Estimated by a model fitted to DFT

surrogate r2SCAN+rVV10 run on I41/amd GdVO4(100) on P63/mmc CaIn2P2(0001) finished: work of separation = 0.94 J/m²
surrogate r2SCAN+rVV10 run on P4/mmm MnAl(001) on Fd-3m MgSc2S4(100) (remark: this method failed a lab check: work of separation) finished: work of separation = 1.52 J/m²
surrogate r2SCAN+rVV10 run on LuPd (100) covered by Fe3C (010) finished: work of separation = 3.27 J/m²
surrogate r2SCAN+rVV10 run on SrUO4 (01-12) covered by Si (111) finished: work of separation = 2.88 J/m²
surrogate r2SCAN+rVV10 run on Pm-3m K3OI(110) on F-43m TiCoSb(110) finished: work of separation = 0.47 J/m²
surrogate r2SCAN+rVV10 run on Nb2Se9 (001) covered by Nb3Ge (100) (remark: this method failed a lab check: work of separation) finished: work of separation = 3.11 J/m²
surrogate r2SCAN+rVV10 run on Ga2Te5 (101) covered by TiIr3 (110) (remark: this method failed a lab check: work of separation) finished: work of separation = 3.2 J/m²
surrogate r2SCAN+rVV10 run on Ca4As2O (001) covered by Mo (100) (remark: this method failed a lab check: work of separation) finished: work of separation = 1.96 J/m²
surrogate r2SCAN+rVV10 run on Hf5Ge3 (10-10) covered by W2B (001) finished: work of separation = 4.94 J/m²
surrogate r2SCAN+rVV10 run on TiSi2 (001) (Cmcm) covered by Cu (100) finished: work of separation = 2.93 J/m²
surrogate r2SCAN+rVV10 run on Ba3P4 (110) covered by K2UO4 (001) finished: work of separation = 0.41 J/m²
surrogate r2SCAN+rVV10 run on CuTe (001) covered by Y4C5 (110) finished: work of separation = 1.06 J/m²
surrogate r2SCAN+rVV10 run on SiS2 (010) covered by ZrS (001) (remark: this method failed a lab check: work of separation) finished: work of separation = 0.34 J/m²
surrogate r2SCAN+rVV10 run on KN3 (001) covered by SiC (100) (F-43m) finished: work of separation = 2.94 J/m²
surrogate r2SCAN+rVV10 run on BeSiN2 (100) covered by PtSi (011) (remark: this method failed a lab check: work of separation) finished: work of separation = 2.31 J/m²
surrogate r2SCAN+rVV10 run on cubic C (111) covered by Pt2Te3 (0001) (remark: this method failed a lab check: work of separation) finished: work of separation = 1.99 J/m²
surrogate r2SCAN+rVV10 run on CdAs2O6 (10-10) covered by GeAsSe (001) finished: work of separation = 0.45 J/m²
surrogate r2SCAN+rVV10 run on P21/c MoO2(10-1) on P-421c Pd4S(110) finished: work of separation = 1.58 J/m²
surrogate r2SCAN+rVV10 run on rhombohedral MoS2 (0001) covered by SrCu2O2 (100) finished: work of separation = 0.72 J/m²
surrogate r2SCAN+rVV10 run on AgTcO4 (101) covered by Sr2TiO4 (110) finished: work of separation = 1.13 J/m²
surrogate r2SCAN+rVV10 run on Ca2GeO4 (010) covered by GaP (110) finished: work of separation = 1.14 J/m²
surrogate r2SCAN+rVV10 run on Sc4C3 (110) covered by Dy (0001) (remark: this method failed a lab check: work of separation) finished: work of separation = 2.57 J/m²
surrogate r2SCAN+rVV10 run on GeSe (001) covered by CaHI (001) finished: work of separation = 0.15 J/m²
surrogate r2SCAN+rVV10 run on hexagonal Si3N4 (10-10) covered by TiRe (111) (remark: this method failed a lab check: work of separation) finished: work of separation = 3.51 J/m²
surrogate r2SCAN+rVV10 run on Bi2Te2Se (0001) covered by CaHBr (001) finished: work of separation = 0.22 J/m²
surrogate r2SCAN+rVV10 run on AgCoO2 (0001) covered by hexagonal NbN (10-10) (remark: this method failed a lab check: work of separation) finished: work of separation = 1.66 J/m²
surrogate r2SCAN+rVV10 run on Zr3O (0001) covered by SrPd5 (0001) finished: work of separation = 4.82 J/m²
surrogate r2SCAN+rVV10 run on Pnnm OsSb2(010) on R-3m CdCl2(0001) finished: work of separation = 0.22 J/m²
surrogate r2SCAN+rVV10 run on TaRu (101) covered by Mo2N (001) finished: work of separation = 4.56 J/m²
surrogate r2SCAN+rVV10 run on AgAlO2 (10-10) covered by TaN (10-10) (P-6m2) (remark: this method failed a lab check: work of separation) finished: work of separation = 1.15 J/m²
surrogate r2SCAN+rVV10 run on Mg(0001) on HfN(110) (rock salt structure) (remark: this method has passed no lab check, and failed one on pairs that react) finished: work of separation = 2.22 J/m²
surrogate r2SCAN+rVV10 run on Pm-3m TiIr3(100) on P-43m Cu3TaS4(100) (remark: this method failed a lab check: work of separation) finished: work of separation = 2.09 J/m²